Estimated by a model fitted to DFT

{"compound": "diamond cubic Si", "space_group": "Fd-3m", "system": "P_Si-Li_i pair", "method": "surrogate HSE06", "binding energy of the 0 complex [eV]": -0.01}
{"compound": "wurtzite GaN", "system": "As on N's site next to Ti on Ga's site", "method": "ML-HSE06", "binding energy (positive if they attract) (As_N(0) + Ti_Ga(+1) → As_N–Ti_Ga(+1)) [eV]": 0.18}